Approximate values from a learned model for real and hypothetical materials (not simulated directly)

When KHoP2S6 in P2_1, monoclinic is calculated with ML-DFT-r2SCAN, the optical refractive index is 2.17.